Surrogate-model predictions

R-3m PdCoO2(01-12) on F-43m GaN(111)A | surrogate r2SCAN+rVV10 (remark: this method failed a lab check: work of separation) | work of interfacial separation 2.18 J/m^2
P-62m TaN(11-20) on P63/mmc Pt2B(0001) | surrogate r2SCAN+rVV10 | work of interfacial separation 2.15 J/m^2
trigonal Ti$_6$O (0001) deposited on hexagonal WC (11-20) | surrogate r2SCAN+rVV10 | work of interfacial separation 6.38 J/m^2
hexagonal FeSn (10-10) deposited on α-W (100) | surrogate r2SCAN+rVV10 | work of interfacial separation 3.6 J/m^2